Predictions of a model fitted to DFT for known or invented materials (not first-principles results):

ScSbSe3 (space group P21/m), N on Se's site by ML-r2SCAN+rVV10 with HSE06 band edges (remark: further charges may be stable) → transition level above valence band (+1/0) 0.01 eV
Li2Mn2AsN (space group P4/nmm), (115) surface by ML-DFT-r2SCAN → work function 3.37 eV
cubic ZnMn₅S₈ (space group F4̄3m, #216), Mn–S antisite pair, charge: 0 by ML-r2SCAN+rVV10 → energy to exchange two nearby atoms 3.52 eV
InAs0.625P0.375/GaAs on InAs(001) by ML-HSE06 + spin-orbit coupling (remark: this method failed a lab check) → electron barrier from the first layer into the second 0.04 eV